These calculated values have been blurred a little, so none is exact.

Approximate HSE06 predicts the top of the highest hop in which the guest moves for Si migration by the vacancy mechanism in SnO2 (P42/mnm, rutile, on Sn's site, paired with a vacancy of Sn, charge -4) to be about 2.1 eV.
The approximate HSE06 value of the top of the highest hop in which the guest moves for V_O-mediated N_O diffusion in titanium dioxide (I4_1/amd, anatase, q=+1) (remark: The lowest form's or the saddle's largest moves, in the smaller cell and then in HSE06, add up to over 0.8 Å, so HSE06's value is less sure) is about 0.0 eV.
The approximate r²SCAN top of the highest hop in which the guest moves for V_O-mediated C_O diffusion in hafnium oxide (Pca2_1, polar orthorhombic, q=-2) is about 2.86 eV.
The value we adopt for the approximate r²SCAN top of the highest hop in which the guest moves of V_Zn-mediated Al_Zn diffusion in zinc telluride (q=-1) is 1.66 eV.
For V_P-mediated Se_P diffusion in indium phosphide (q=0), the top of the highest hop in which the guest moves at the approximate r²SCAN level of theory is about 1.44 eV.
For the top of the highest hop in which the guest moves for V_Be-mediated Cu_Be diffusion in beryllium oxide (P6_3mc, wurtzite, q=-2, unpaired electrons: 1), the approximate r²SCAN value is about 0.44 eV.
Within the approximate r²SCAN approximation, the top of the highest hop in which the guest moves for V_Ge-mediated As_Ge diffusion in germanium (q=-2, unpaired electrons: 1) (remark: At the lowest form or the saddle a carrier is only weakly bound, and spreads over much of the supercell; The program warned of excitonic_instability at the lowest form or on the highest hop, so an electronic state may not be the lowest) takes the value about 0.30 eV.
If you need the top of the highest hop in which the guest moves for V_Zn-mediated Ga_Zn diffusion in zinc oxide (q=-1), approximate HSE06 gives 1.82 eV.
For C migration by the vacancy mechanism in BN (P63/mmc, hexagonal, on N's site, paired with a vacancy of N, charge 0), approximate r²SCAN gives the top of the highest hop in which the guest moves as about 5.57 eV.
Approximate HSE06 | V_Hf-mediated Ta_Hf diffusion in hafnium oxide (P2_1/c, monoclinic, q=-3) | top of the highest hop in which the guest moves | 3.69 eV
Q: What is the approximate r²SCAN top of the highest hop in which the guest moves for V_Be-mediated Zn_Be diffusion in beryllium oxide (P6_3mc, wurtzite, q=-2)? A: about 0.41 eV.
The top of the highest hop in which the guest moves for V_Zn-mediated Li_Zn diffusion in zinc selenide (q=-3) (remark: The guest and the vacancy have formal charges of one sign, so they may repel, and be kept together only by the definition), according to approximate r²SCAN, is about 0.37 eV.
Approximate r²SCAN predicts the top of the highest hop in which the guest moves for V_Pt-mediated In_Pt diffusion in platinum to be about 0.94 eV.
In the approximate r²SCAN description of V_Mo-mediated Zn_Mo diffusion in molybdenum, the top of the highest hop in which the guest moves is 0.26 eV.
The approximate r²SCAN top of the highest hop in which the guest moves for Ti migration by the vacancy mechanism in ZnSe (F-43m, zinc-blende, on Zn's site, paired with a vacancy of Zn, charge 0) is 1.46 eV.
